Estimated by a model fitted to DFT

Calculations on S on the O site paired with a O vacancy with charge +2 in ZrO2 (P42/nmc) (tetragonal) with surrogate r2SCAN yield a long-range migration barrier of 1.58 eV.

With ML-HSE06, we obtain for the interstitial N atom [-3] in LaAlO3 (R-3c) (rhombohedral) a long-range migration barrier of 1.7 eV.

Calculations on the first-neighbour pair formed by the N monovacancy and Hf substituting for Si in β-Si3N4 (P63/m) with ML-HSE06 (remark: shallow levels aren't counted) yield a -2/-3 level, VBM-referenced of 5.2 eV.

Calculations on boron substituting for germanium next to a fluorine atom at an interstitial site in germanium with estimated HSE06 (remark: shallow levels aren't counted) yield a E(0/-2) − E_VBM of 0.58 eV.

With ML-predicted r2SCAN, we obtain for Ga-site Na with an adjacent Ga vacancy carrying total charge -5 in wurtzite GaN a migration energy of 2.24 eV.

Calculations on Te_int with charge +6 in orthorhombic YF3 with ML-r2SCAN yield a migration energy of 2.8 eV.

With surrogate HSE06, we obtain for a substitutional Ge impurity at the C site paired with a substitutional vanadium impurity at the Si site in 4H-silicon carbide (P63mc, no. 186) (remark: shallow levels aren't counted) a (0/-) CTL below the CBM of 0.96 eV.

With ML-HSE06, we obtain for the Ta_Hf substitutional defect with substitutional W on the Hf site as its nearest neighbour in HfZrO4 (Pc) (an ordered alloy) (remark: shallow levels aren't counted) a location of ε(-2/-3) above the valence band edge of 4.96 eV.